ML estimates

1. Ag6Fe2Pb3S12Zn (I-4): ML-r²SCAN magnetization M 0.16 μB/atom
2. GeNi5S2 (I4/mmm): ML-r2SCAN+rVV10 DOS at EF 0.40 per eV per atom